Machine-learning estimates, not calculations

With surrogate r2SCAN+rVV10, we obtain for a Ti2AlC(0001) [P63/mmc]/CsBr(110) [Pm-3m] junction (remark: this method failed a lab check: work of separation) an interfacial work of separation of 0.55 J/m2.
Calculations on P63/mmc Ru(0001) on Ccce AuSn4(010) with surrogate r2SCAN+rVV10 yield an interfacial work of separation of 2.77 J/m2.